Estimates for ideal, clean interfaces

Compound & Theory & Remark & Work of separation [J/m²] \\
\hline
Fm-3m DyH2(110) on R-3m B13C2(01-12) & ML-predicted r2SCAN+rVV10 & - & 3.29 \\
Al(111) on Ta2C(01−12) (anti-CdI2 structure) & ML-predicted r2SCAN+rVV10 & this method has passed no lab check, and failed one on pairs that react & 3.44 \\
Pm-3m TbZn(111) on I4/mcm Hf2Si(101) & ML-predicted r2SCAN+rVV10 & - & 2.85 \\
Hf3Si2(100) [P4/mbm]/CdSe(11-20) [P6_3mc] interface & ML-predicted r2SCAN+rVV10 & this method failed a lab check: work of separation & 2.24 \\
YGe(001) [Cmcm]/Sr2Nb2O7(010) [Cmc2_1] interface & ML-predicted r2SCAN+rVV10 & this method failed a lab check: work of separation & 1.25 \\
SrRuO3(100) [Pnma]/Y2C3(110) [I-43d] interface & ML-predicted r2SCAN+rVV10 & - & 3.45 \\
CdP2(100) [Pna2_1]/Lu2WO6(101) [P2/c] interface & ML-predicted r2SCAN+rVV10 & - & 0.82 \\
P4/mmm MnIr(110) on Pnnm Ti2Se(010) & ML-predicted r2SCAN+rVV10 & - & 3.96 \\
ErMg(100) [Pm-3m]/Mg3NF3(100) [Pm-3m] interface & ML-predicted r2SCAN+rVV10 & this method failed a lab check: work of separation & 1.33 \\
HfSiO4(100)–Sc(0001) interface & ML-predicted r2SCAN+rVV10 & this method failed a lab check: a work of adhesion's change between two substrates & 1.84 \\
Fd-3m Ca2Ta2O7(100) on Fm-3m CaTe(100) & ML-predicted r2SCAN+rVV10 & - & 0.82 \\
Re(0001) [P6_3/mmc]/LaZn(100) [Pm-3m] interface & ML-predicted r2SCAN+rVV10 & - & 3.39 \\
Cu(110) [Fm-3m]/Mo2GaC(0001) [P6_3/mmc] interface & ML-predicted r2SCAN+rVV10 & - & 4.16 \\
SrCaSn(100) [Pnma]/BeO(0001)B [P6_3mc] interface & ML-predicted r2SCAN+rVV10 & - & 1.45 \\
Cmcm V2B3(010) on Pm-3n Nb3Au(111) & ML-predicted r2SCAN+rVV10 & - & 4.81 \\
P21/c Ca3WO6(10-1) on P31c Si3N4(10-10) & ML-predicted r2SCAN+rVV10 & - & 3.43 \\
Pnma TiB(001) on P63/mmc NbSe2(0001) & ML-predicted r2SCAN+rVV10 & - & 2.29 \\
PbO(001)–Rh(111) interface & ML-predicted r2SCAN+rVV10 & this method failed a lab check: a work of adhesion's change between two substrates & 1.26 \\
Amm2 BaTiO3(100) on Fdd2 Ba3P4(110) & ML-predicted r2SCAN+rVV10 & - & 1.02 \\
Ta(110) [Im-3m]/SrCaSi(100) [Pnma] interface & ML-predicted r2SCAN+rVV10 & this method failed a lab check: work of separation & 1.41 \\
Sr-ended SrSnO3(010)–Cu(111) interface & ML-predicted r2SCAN+rVV10 & this method failed a lab check: a work of adhesion's change between two substrates & 1.07 \\
C2/m TaSb2(10-1) on P-3m1 Ta2C(0001) & ML-predicted r2SCAN+rVV10 & - & 2.61 \\
Cd(0001) [P6_3/mmc]/Ag(111) [Fm-3m] interface & ML-predicted r2SCAN+rVV10 & - & 1.67 \\
NiO(100) [Fm-3m]/Rh2S3(100) [Pbcn] interface & ML-predicted r2SCAN+rVV10 & - & 0.92 \\